Machine-learning estimates, not calculations

Crystal, Method, Remark, Ideal work of separation (W_sep) [J/m^2]
CrB-type TaB(010) grown on cubic CdTe(100), surrogate r²SCAN+rVV10, this method failed a lab check: work of separation, 2.45
hexagonal HfB₂(101̄1) grown on bcc Ta(111), surrogate r²SCAN+rVV10, -, 4.33
orthorhombic CuTe(001) grown on tetragonal AgTcO₄(101), surrogate r²SCAN+rVV10, this method failed a lab check: work of separation, 0.45
cubic BaNbO₃(100) grown on tetragonal TiAl(110), surrogate r²SCAN+rVV10, -, 2.64